At the ML-r2SCAN level, orthorhombic Ag2SiO3 (Cmc2_1) (at 300 K) shows a C_V of 2.32 MJ/(m³ K).